Approximate values: calculated results with some random noise added.

The binding energy (positive if they attract) (Fermi level at the conduction band's bottom) obtained with approximate DFT-HSE06 for a Mg(Si)-P(Si) pair in 4H-SiC is about 0.72 eV.
According to approximate DFT-HSE06, the binding energy (positive if they attract) (B_Al(+1) + C_N(+1) + h⁺ → B_Al–C_N(+3)) for B on Al's site next to C on N's site in wurtzite AlN (P63mc) (remark: B_Al–C_N(+3) has rearranged away from the named sites) equals about 2.6 eV.
The binding energy (positive if they attract) (Al_Si(-1) + Al_Si(-1) → Al_Si–Al_Si(-2)) that approximate DFT-r2SCAN assigns to an Al(Si)-Al(Si) pair in β-SiC is about -0.4 eV.
The table lists the approximate DFT-HSE06 binding energy (positive if they attract) (Fermi level at the conduction band's bottom) for a Mn(Ga)-O(N) pair in wurtzite GaN (P6₃mc) as 0.46 eV.
Estimated binding energy (positive if they attract) (Ca_Hf(0) + H_i(+1) + h⁺ → Ca_Hf–H_i(+2)) for Ca on Hf's site next to interstitial H in monoclinic HfO2 (P21/c) (remark: the host may rearrange around Ca_Hf–H_i(+2); the host may rearrange around Ca_Hf(0)) (approximate DFT-HSE06): about 0.36 eV.
Result for a Li(Mg)-V(Mg) pair in rock-salt MgO, approximate PBE0 level, binding energy (positive if they attract) (Li_Mg(-1) + v_Mg(-1) → Li_Mg–v_Mg(-2)): -0.2 eV.
[approximate DFT-HSE06] The binding energy (positive if they attract) (Fermi level at mid-gap) for a Si(Al)-Si(Al) pair in B3 AlAs is about -0.04 eV.
The approximate PBE0 functional places the binding energy (positive if they attract) (C_O(-1) + Ti_Al(+1) → C_O–Ti_Al(0)) for a C(O)-Ti(Al) pair in alpha-Al₂O₃ at 1.45 eV.
Going by approximate PBE0, the binding energy (positive if they attract) (H_i(+1) + O_i(-2) → H_i–O_i(-1)) for a Hᵢ-Oᵢ pair in β-Si₃N₄ (remark: the host may rearrange around H_i–O_i(-1); the host may rearrange around O_i(-2)) should be about 3.12 eV.
Result for a F(O)-Y(Zr) pair in monoclinic ZrO₂ (P2₁/c), approximate DFT-HSE06 level, binding energy (positive if they attract) (Fermi level at mid-gap): about 0.43 eV.
Entry for a Si(Y)-Oᵢ pair in bixbyite Y₂O₃: approximate DFT-r2SCAN binding energy (positive if they attract) (Si_Y(-1) + O_i(-2) → Si_Y–O_i(-3)) = -0.24 eV.
